Values estimated by a neural network for possibly hypothetical materials (not simulated directly).

Task: estimate the ML-r²SCAN result for monoclinic Pt₃Rh₃V₂ (C2/m).
Answer: permittivity at 633 nm (ε1) -11.3

Q: What does ML-r²SCAN give for Mg5In3Ga4Co6 (P4/mmm)?
A: The permittivity at 633 nm (ε1) is 0.7.

Task: estimate the ML-r²SCAN result for tetragonal NiAl₃ (I4/mmm).
Answer: permittivity at 633 nm (ε1) -8.5

Task: estimate the ML-r²SCAN result for La6Ag5Au (Cmmm).
Answer: permittivity at 633 nm (ε1) -3.3

Task: estimate the ML-r²SCAN result for YPt3Ta2 (Cmcm).
Answer: permittivity at 633 nm (ε1) 1.6

Q: What does ML-r²SCAN give for tetragonal Au₉Pd₃BiAg₂Cu₈ (I4/mmm)?
A: The permittivity at 633 nm (ε1) is -10.3.

Task: estimate the ML-r²SCAN result for Hf12MnRh3C8 (P-6).
Answer: permittivity at 633 nm (ε1) 2.0

Task: estimate the ML-r²SCAN result for orthorhombic Ga₃Mg₅Ba₂ (Ibam).
Answer: permittivity at 633 nm (ε1) -2.7

Q: What does ML-r²SCAN give for tetragonal AuPd₁₆Mn₉Zr₆ (P4̄m2)?
A: The permittivity at 633 nm (ε1) is 2.4.

Task: estimate the ML-r²SCAN result for orthorhombic Hf₂RhLa (Cmcm).
Answer: permittivity at 633 nm (ε1) -2.3

Task: estimate the ML-r²SCAN result for hexagonal Ga₂Zn₂Pt₄Mg (P6̄2m).
Answer: permittivity at 633 nm (ε1) -5.8

Task: estimate the ML-r²SCAN result for La4CuGeO (Cmcm).
Answer: permittivity at 633 nm (ε1) -0.2

Q: What does ML-r²SCAN give for tetragonal Ni₃CoCr₈La₄B₄ (P4̄m2)?
A: The permittivity at 633 nm (ε1) is 2.9.

Task: estimate the ML-r²SCAN result for hexagonal Pd₂AsTe (P6̄m2).
Answer: permittivity at 633 nm (ε1) -15.6

Task: estimate the ML-r²SCAN result for tetragonal Ti₄Fe₃ (I4/mmm).
Answer: permittivity at 633 nm (ε1) 9.1

Task: estimate the ML-r2SCAN+rVV10 result for Ca6GaBi5 (Cmmm).
Answer: permittivity at 633 nm (ε1) -4.0

Task: estimate the ML-r²SCAN result for La3Cu2Ge4PdAu2 (Cm).
Answer: permittivity at 633 nm (ε1) 2.1

Q: What does ML-r²SCAN give for Ba5AgAs2 (Pbam)?
A: The permittivity at 633 nm (ε1) is 5.8.

Task: estimate the ML-r2SCAN+U result for tetragonal Mn₂BiBaS₆ (P4/mmm).
Answer: permittivity at 633 nm (ε1) 5.4

Task: estimate the ML-r²SCAN result for tetragonal Au₂Ca₃ (P4/mbm).
Answer: permittivity at 633 nm (ε1) -11.5

Q: What does ML-r²SCAN give for hexagonal Pt₂RhMg₃Y₃ (P6̄2m)?
A: The permittivity at 633 nm (ε1) is -6.3.

Q: What does ML-r²SCAN give for rhombohedral ZnPtSr₃ (R3̄m)?
A: The permittivity at 633 nm (ε1) is -6.5.

Task: estimate the ML-r²SCAN result for ZrAgAsO (P4/nmm).
Answer: permittivity at 633 nm (ε1) 16.2

Q: What does ML-r²SCAN give for rhombohedral Al₉Mg₂Ca (R3̄m)?
A: The permittivity at 633 nm (ε1) is -28.1.